Estimated by a model fitted to DFT

Task: estimate the ML-estimated HSE result for the P–H complex (P$_{O}$–H$_{i}$) in wurtzite zinc monoxide in P6$_3$mc, no. 186 (remark: shallow levels aren't counted).
Answer: charge-state transition level (4+/2+) referenced to the VBM 0.05 eV

Q: What does ML-HSE give for the B–P complex (B$_{Mo}$–P$_{Mo}$) in 2H-moly disulfide in P6$_3$/mmc, no. 194?
A: The pairing energy for B$_{Mo}$[2-] + P$_{Mo}$[-] ⇌ (B$_{Mo}$–P$_{Mo}$)[3-] (energy released on pairing) is -0.36 eV.

Task: estimate the ML-predicted HSE result for the vacancy–C complex (V$_{O}$–C$_{i}$) in romarchite (tin(II) oxide) (remark: shallow levels aren't counted).
Answer: charge-state transition level (2+/0) referenced to the VBM 0.53 eV

Q: What does surrogate HSE give for N on O's site next to interstitial Co in α-Al2O3 in R-3c?
A: The pairing energy for N$_{O}$[-] + Co$_{i}$[-] ⇌ (N$_{O}$–Co$_{i}$)[2-] (energy released on pairing) is 0.09 eV.

Q: What does ML-estimated HSE give for Sn on Ga's site next to interstitial Li in zinc-blende GaAs in F-43m (remark: shallow levels aren't counted)?
A: The charge-state transition level (2+/0) under the CBM is 0.14 eV.

Task: estimate the ML-predicted HSE result for the P–Sc complex (P$_{C}$–Sc$_{C}$) in 4H-carborundum (remark: shallow levels aren't counted).
Answer: charge-state transition level (+/0) referenced to the VBM 1.39 eV

Task: estimate the ML-r²SCAN result for Al interstitial migration in rhombohedral lithium metatantalate in R3c, no. 161 (singly positive).
Answer: migration barrier 1.46 eV

Task: estimate the estimated r²SCAN result for Ca-vacancy-assisted migration of Ca-site Sr in fluorite-type calcium difluoride in Fm$\bar{3}$m, no. 225 (doubly negative).
Answer: migration barrier 2.42 eV